amorphous La0.5Ti0.5O1.07N0.46 on Si
functional: ML-r2SCAN with hybrid band edges
remark: a learned potential made the glass; this method failed a lab check
electron barrier: 0.86 eV

amorphous Ti0.9B0.1O1.19N0.51 on 4H-SiC
functional: ML-r2SCAN with hybrid band edges
remark: a learned potential made the glass; this method failed a lab check
electron barrier: -0.77 eV

amorphous Ge0.8Zn0.2O1.8 on 4H-SiC
functional: ML-r2SCAN with hybrid band edges
remark: a learned potential made the glass; this method failed a lab check
electron barrier: -0.30 eV

Si0.1Hf0.9O2/4H-SiC stack
functional: ML-r2SCAN with hybrid band edges
remark: a learned potential made the glass; this method failed a lab check
electron barrier: 1.08 eV

Ta0.8Nb0.2O1.52N0.65/4H-SiC stack
functional: ML-r2SCAN with hybrid band edges
remark: a learned potential made the glass; this method failed a lab check
electron barrier: -0.42 eV

Ta0.6Ge0.4O1.67N0.42/1L WSe2 stack
functional: ML-r2SCAN with hybrid band edges
remark: a learned potential made the glass; this method failed a lab check
electron barrier: 0.21 eV

Sc0.8Pr0.2O1.5/1L MoSe2 stack
functional: ML-r2SCAN with hybrid band edges
remark: a learned potential made the glass; this method failed a lab check; 4f levels left out
electron barrier: 2.78 eV

Zr0.2Sn0.8O2/GaN stack
functional: ML-r2SCAN with hybrid band edges
remark: a learned potential made the glass; this method failed a lab check
electron barrier: -0.73 eV

Si0.8Zn0.2O1.8/InAlAs2 stack
functional: ML-r2SCAN with hybrid band edges
remark: a learned potential made the glass; this method failed a lab check
electron barrier: 2.34 eV

amorphous La0.8B0.2O1.5 on monolayer WSe2
functional: ML-r2SCAN with hybrid band edges
remark: a learned potential made the glass; this method failed a lab check
electron barrier: 3.13 eV

HfO2/GaAs stack
functional: ML-r2SCAN with hybrid band edges, after melting in r2SCAN
remark: this method failed a lab check
electron barrier: 2.07 eV

amorphous Ta0.7Zr0.3O2.35 on GaN
functional: ML-r2SCAN with hybrid band edges
remark: a learned potential made the glass; this method failed a lab check
electron barrier: 1.31 eV

Ti0.8Tm0.2O1.9/4H-SiC stack
functional: ML-r2SCAN with hybrid band edges
remark: a learned potential made the glass; this method failed a lab check; 4f levels left out
electron barrier: -0.40 eV

amorphous Ti0.7Si0.3O2 on monolayer MoS2
functional: ML-r2SCAN with hybrid band edges
remark: a learned potential made the glass; this method failed a lab check
electron barrier: 0.89 eV

amorphous Y2Hf2S7 on GaN
functional: ML-r2SCAN with hybrid band edges
remark: a learned potential made the glass; this method failed a lab check
electron barrier: 0.93 eV

Al0.9Be0.1O1.24P0.14/GaN stack
functional: ML-r2SCAN with hybrid band edges
remark: a learned potential made the glass; this method failed a lab check
electron barrier: 2.80 eV

Ta0.8Hf0.2O2.06N0.23/In2AsP stack
functional: ML-r2SCAN with hybrid band edges
remark: a learned potential made the glass; this method failed a lab check
electron barrier: 2.11 eV

Ge0.7Ga0.3O1.85/GaN stack
functional: ML-r2SCAN with hybrid band edges
remark: a learned potential made the glass; this method failed a lab check
electron barrier: 0.86 eV

Nb0.9Dy0.1O1.75N0.44/1L MoS2 stack
functional: ML-r2SCAN with hybrid band edges
remark: a learned potential made the glass; this method failed a lab check; 4f levels left out
electron barrier: 0.31 eV

amorphous Ta0.9La0.1O2.4 on In2AsP
functional: ML-r2SCAN with hybrid band edges
remark: a learned potential made the glass; this method failed a lab check
electron barrier: 2.29 eV

Y0.9Hf0.1O1.13N0.28/GaAs stack
functional: ML-r2SCAN with hybrid band edges
remark: a learned potential made the glass; this method failed a lab check
electron barrier: 1.46 eV

amorphous Al0.7P0.3O1.8 on GaN
functional: ML-r2SCAN with hybrid band edges
remark: a learned potential made the glass; this method failed a lab check
electron barrier: 3.67 eV

amorphous Ti0.9Ir0.1O1.95 on GaN
functional: ML-r2SCAN with hybrid band edges
remark: a learned potential made the glass; this method failed a lab check
electron barrier: 0.58 eV

Er0.6Si0.4O1.7/4H-SiC stack
functional: ML-r2SCAN with hybrid band edges
remark: a learned potential made the glass; this method failed a lab check; 4f levels left out
electron barrier: 1.33 eV